Calculated results with some random noise added

Ti migration by the interstitial mechanism in BeO (space group P63mc) (wurtzite, charge +2, unpaired electrons: 2) was studied in approximate DFT (r2SCAN), where its migration barrier (within the (0 0 1) plane) equals 1.06 eV. Ge migration by the interstitial mechanism in Cu2O (space group Pn-3m) (cuprite, charge 0) was studied in approximate DFT (r2SCAN) (remark: The lowest form's or the saddle's largest moves, in the smaller cell and then in HSE06, add up to over 0.8 Å, so HSE06's value is less sure), where its migration barrier (in all three dimensions) equals 1.22 eV.